Estimates for ideal, clean interfaces

P63/mmc TaS2(0001) on R-3m RbTmO2(0001) by ML-estimated r2SCAN+rVV10 (remark: this method failed a lab check: work of separation) -> work of separation 0.63 J m-2
Fm-3m PbS(110) on P-4m2 InGaAs2(100) [zincblende (110)] by ML-estimated r2SCAN+rVV10 -> work of separation 0.96 J m-2